Calculated results with some random noise added

approximate hybrid DFT (HSE06) gives P on Si's site next to a vacancy of Hf in HfSiO4 [I41/amd] (remark: P_Si–v_Hf can rearrange into a lower defect) an E$_{bind}$ (> 0 is attractive) for P$_\text{Si}^{•}$ + V$_\text{Hf}$′′ -> (P$_\text{Si}$-V$_\text{Hf}$)′ of 0.94 eV. approximate hybrid DFT (HSE06) gives Cd on Ga's site next to Sn on Ga's site in wurtzite GaN [P63mc] an E$_{bind}$ (> 0 is attractive) for E$_F$ at midgap of 0.46 eV. approximate hybrid DFT (HSE06) predicts that a complex of Ga on a lattice site and As on a lattice site in Si has an E$_{bind}$ (> 0 is attractive) for E$_F$ at the VBM of 0.51 eV. approximate hybrid DFT (HSE06) predicts that a complex of In replacing Cd and In replacing Cd in CdTe has an E$_{bind}$ (> 0 is attractive) for In$_\text{Cd}^{•}$ + In$_\text{Cd}^{•}$ -> (In$_\text{Cd}$-In$_\text{Cd}$)$^{••}$ of -0.37 eV. approximate hybrid DFT (HSE06) predicts that a complex of an interstitial H atom and Te replacing As in AlAs has an E$_{bind}$ (> 0 is attractive) for Te$_\text{As}^{•}$ + H$_\text{i}$′ -> (Te$_\text{As}$-H$_\text{i}$)$^{×}$ of 0.82 eV. approximate hybrid DFT (HSE06) predicts that a complex of an interstitial H atom and an interstitial H atom in cubic Y$_2$O$_3$ has an E$_{bind}$ (> 0 is attractive) for H$_\text{i}$′ + H$_\text{i}$′ -> (H$_\text{i}$-H$_\text{i}$)′′ of -0.68 eV. approximate hybrid DFT (HSE06) gives a complex of an interstitial F atom and N replacing O in monoclinic ZrO$_2$ [P2$_1$/c, no. 14] (remark: N_O–F_i(+4) can rearrange into a lower defect; the host may rearrange around N_O–F_i(+4); N_O–F_i can rearrange into a lower defect; the host may rearrange around F_i(0); F_i can rearrange into a lower defect) an E$_{bind}$ (> 0 is attractive) for N$_\text{O}^{••••}$ + F$_\text{i}^{×}$ -> (N$_\text{O}$-F$_\text{i}$)$^{••••}$ of 2.25 eV. approximate hybrid DFT (HSE06) gives a complex of N replacing O and B replacing Si in alpha-quartz SiO$_2$ [P3$_2$21, no. 154] (remark: B_Si–N_O(+2) has rearranged away from the named sites; the host may rearrange around B_Si–N_O(+2)) an E$_{bind}$ (> 0 is attractive) for B$_\text{Si}^{•}$ + N$_\text{O}^{•}$ -> (B$_\text{Si}$-N$_\text{O}$)$^{••}$ of 2.57 eV. approximate hybrid DFT (HSE06) gives a complex of Zn replacing Al and O replacing N in AlN an E$_{bind}$ (> 0 is attractive) for O$_\text{N}^{•}$ + Zn$_\text{Al}$′ -> (O$_\text{N}$-Zn$_\text{Al}$)$^{×}$ of 1.1 eV. approximate hybrid DFT (HSE06) gives a complex of an interstitial H atom and Al replacing Zn in ZnSe an E$_{bind}$ (> 0 is attractive) for neutral defects of 2.37 eV. approximate hybrid DFT (HSE06) gives a complex of Sn replacing In and N replacing O in ZnGaInO$_4$ [P2/m, no. 10] (an ordered alloy) an E$_{bind}$ (> 0 is attractive) for E$_F$ at midgap of -0.41 eV. approximate hybrid DFT (HSE06) gives a complex of Ge replacing Si and Ge replacing Si in β-Si$_3$N$_4$ [P6$_3$/m, no. 176] (remark: Ge_Si–Ge_Si(-4) has rearranged away from the named sites; Ge_Si–Ge_Si(-4) may not be converged; some electrons of Ge_Si–Ge_Si(-4) may be the host's own) an E$_{bind}$ (> 0 is attractive) for Ge$_\text{Si}$′′ + Ge$_\text{Si}$′′ -> (Ge$_\text{Si}$-Ge$_\text{Si}$)′′′′ of -1.58 eV. approximate hybrid DFT (HSE06) predicts that a vacancy of In next to a vacancy of P in zinc-blende InP [F-43m] (remark: v_In can rearrange into a lower defect) has an E$_{bind}$ (> 0 is attractive) for V$_\text{In}$′ + V$_\text{P}^{•}$ -> (V$_\text{In}$-V$_\text{P}$)$^{×}$ of 2.56 eV. approximate hybrid DFT (HSE06) gives a complex of Si replacing B and Be replacing B in cubic BN an E$_{bind}$ (> 0 is attractive) for E$_F$ at the VBM of 0.52 eV. approximate hybrid DFT (HSE06) predicts that a complex of an O vacancy and N replacing O in ZrHfO$_4$ [Pc, no. 7] (an ordered alloy) (remark: a level of N_O–v_O may be missing) has an E$_{bind}$ (> 0 is attractive) for E$_F$ at the CBM of -0.12 eV. approximate hybrid DFT (HSE06) predicts that a complex of Si replacing Ga and Cu replacing Ga in GaAs has an E$_{bind}$ (> 0 is attractive) for neutral defects of 1.69 eV. approximate hybrid DFT (HSE06) gives a beryllium divacancy in wurtzite BeO (remark: v_Be–v_Be can rearrange into a lower defect) an E$_{bind}$ (> 0 is attractive) for V$_\text{Be}^{×}$ + V$_\text{Be}^{×}$ -> (V$_\text{Be}$-V$_\text{Be}$)$^{×}$ of 1.1 eV. approximate hybrid DFT (HSE06) gives a complex of Ge on a lattice site and As on a lattice site in C [Fd$\bar{3}$m, no. 227] an E$_{bind}$ (> 0 is attractive) for neutral defects of -1.61 eV. approximate hybrid DFT (HSE06) gives a complex of Ti replacing Si and a C-on-Si antisite in 4H-SiC [P6$_3$mc, no. 186] an E$_{bind}$ (> 0 is attractive) for E$_F$ at the CBM of 0.11 eV. approximate hybrid DFT (HSE06) gives a complex of an interstitial H atom and F replacing O in monoclinic HfO$_2$ [P2$_1$/c, no. 14] an E$_{bind}$ (> 0 is attractive) for F$_\text{O}^{•}$ + H$_\text{i}^{•}$ -> (F$_\text{O}$-H$_\text{i}$)$^{••}$ of 0.32 eV. approximate hybrid DFT (HSE06) predicts that a complex of Li replacing Ga and Li replacing Ga in beta-Ga$_2$O$_3$ [C2/m, no. 12] has an E$_{bind}$ (> 0 is attractive) for Li$_\text{Ga}^{×}$ + Li$_\text{Ga}^{×}$ -> (Li$_\text{Ga}$-Li$_\text{Ga}$)$^{×}$ of 2.09 eV. approximate hybrid DFT (HSE06) predicts that a complex of Na replacing Mg and N replacing O in MgO (remark: N_O–Na_Mg(+4) may not be converged; N_O(+4) may not be converged) has an E$_{bind}$ (> 0 is attractive) for N$_\text{O}^{••••}$ + Na$_\text{Mg}^{×}$ -> (N$_\text{O}$-Na$_\text{Mg}$)$^{••••}$ of 2 eV. approximate hybrid DFT (HSE06) gives La on Zr's site next to N on O's site in ZrSiO4 [I41/amd] (remark: La_Zr–N_O(+5) may not be converged; the host may rearrange around La_Zr–N_O(+5); N_O(+5) can rearrange into a lower defect; N_O(+5) may not be converged; the host may rearrange around N_O(+5)) an E$_{bind}$ (> 0 is attractive) for La$_\text{Zr}^{×}$ + N$_\text{O}^{•••••}$ -> (La$_\text{Zr}$-N$_\text{O}$)$^{•••••}$ of 1.21 eV. approximate hybrid DFT (HSE06) gives a complex of Si replacing Al and Mg replacing Al in theta-Al$_2$O$_3$ an E$_{bind}$ (> 0 is attractive) for E$_F$ at the VBM of -0.18 eV.